Surrogate-model predictions

With surrogate HSE, we obtain for the complex formed by the N interstitial and a Ca-for-Hf substitution in ferroelectric orthorhombic HfO2 a pairing energy (positive if bound) for (Ca_Hf-N_i)[-] from Ca_Hf[2-] + N_i[+] of 0.84 eV.